Reminder to self: ML-estimated bulk modulus of Os$_{4}$CaSb$_{12}$ = 120 GPa. Reminder to self: ML-estimated bulk modulus of Cu$_{2.85}$Fe$_{0.15}$Pd$_{7}$ = 150 GPa. Reminder to self: ML-estimated bulk modulus of W$_{2}$Sr$_{3}$O$_{7}$ = 180 GPa.